Predictions of a model fitted to DFT (not simulated directly):

Formula  Space group  Functional  Ionization potential [eV]
B2AsP(11-20) surface  R3m, No. 160  ML-r2SCAN+rVV10  5.42